Compound	Space group	Functional	Highest longitudinal piezoelectric coefficient g [mV m/N]
YAgSeS	P2_1, #4	ML-DFT-r2SCAN	19
Ca2BiGaS5	Cmc2_1, #36	ML-r2SCAN+rVV10 and r2SCAN	53
AlSi4As	Pmn2_1, #31	ML-r2SCAN+rVV10 and r2SCAN	4
GaB2N3	Cm	ML-DFT-r2SCAN	34